Surrogate-model predictions

iridium(001) on top of molybdenum disilicide (110) by ML-predicted r2SCAN+rVV10 (remark: this method has passed no lab check, and failed one on pairs that react) => work of interfacial separation per unit area 5.3 J m-2
cubic LaRu2(111)/Cu3Au-type VIr3(100) junction by ML-predicted r2SCAN+rVV10 => interface separation energy 3.9 J m-2
cubic HoTl(100)/full-Heusler Co2FeAl(100) junction by ML-predicted r2SCAN+rVV10 => interface separation energy 3.8 J m-2
Cmcm Hf3AlN(001) on Im-3m Na(100) by ML-predicted r2SCAN+rVV10 => interface separation energy 1.1 J m-2
ζ-Fe2N-type ditungsten carbide (010)/hexagonal Nb3S4(10-10) junction by ML-predicted r2SCAN+rVV10 => interface separation energy 2.6 J m-2
Fd-3m LuRh2(111) on P63/mmc WB2(0001) by ML-predicted r2SCAN+rVV10 => interface separation energy 5.6 J m-2
cubic SrTl(111)/orthorhombic Zr3AlN(001) junction by ML-predicted r2SCAN+rVV10 => interface separation energy 1.8 J m-2
osmium(0001) on top of potassium tantalate (110) by ML-predicted r2SCAN+rVV10 (remark: this method failed a lab check: a work of adhesion's change between two substrates) => work of interfacial separation per unit area 1 J m-2
Im-3m Cs(100) on Pm-3m LaMg(100) by ML-predicted r2SCAN+rVV10 => interface separation energy 0.4 J m-2
Fm-3m LaMg3(110) on F-43m AlP(110) by ML-predicted r2SCAN+rVV10 (remark: this method failed a lab check: work of separation) => interface separation energy 1.7 J m-2
tetragonal Ta2Se(001)/titanium disilicide (111) (Fddd) junction by ML-predicted r2SCAN+rVV10 => interface separation energy 0.5 J m-2
cubic Ir3Ge7(100)/Cu3Au-type VIr3(100) junction by ML-predicted r2SCAN+rVV10 => interface separation energy 4.2 J m-2
CrB-type nickel monoboride (010)/orthorhombic scandium monogermanide (001) junction by ML-predicted r2SCAN+rVV10 => interface separation energy 2.4 J m-2
Fd-3m NdPt2(100) on I4/mmm Gd2BiO2(001) by ML-predicted r2SCAN+rVV10 => interface separation energy 3.2 J m-2
hexagonal niobium diboride (0001)/Cu3Au-type HfIr3(100) junction by ML-predicted r2SCAN+rVV10 => interface separation energy 6.9 J m-2
fcc copper(100)/grossite calcium dialuminate (110) junction by ML-predicted r2SCAN+rVV10 (remark: this method failed a lab check: work of separation) => interface separation energy 1.4 J m-2
cubic strontium titanate (100)/titanium dioxide (101) (P42/mnm) junction by ML-predicted r2SCAN+rVV10 => interface separation energy 1.6 J m-2
Fm-3m LuS(100) on P63/mmc Nb4AlC3(0001) by ML-predicted r2SCAN+rVV10 => interface separation energy 2.3 J m-2
hexagonal titanium(10-10)/cubic ZrRu(100) junction by ML-predicted r2SCAN+rVV10 => interface separation energy 5.6 J m-2
cubic titanium carbide (100)/orthorhombic GaO2H(100) junction by ML-predicted r2SCAN+rVV10 (remark: this method failed a lab check: work of separation) => interface separation energy 0.9 J m-2
Cmcm HfGe2(021) on Fm-3m ZrN(100) by ML-predicted r2SCAN+rVV10 => interface separation energy 1.7 J m-2
hexagonal titanium diboride (0001)/tetragonal cadmium diarsenide (100) junction by ML-predicted r2SCAN+rVV10 (remark: this method failed a lab check: work of separation) => interface separation energy 3.4 J m-2
platinum(111) on top of tungsten disilicide (001) by ML-predicted r2SCAN+rVV10 (remark: this method has passed no lab check, and failed one on pairs that react) => work of interfacial separation per unit area 4.9 J m-2
cubic Laves phase MgCu2(111)/inverse perovskite Ti3AlN(100) junction by ML-predicted r2SCAN+rVV10 => interface separation energy 3.1 J m-2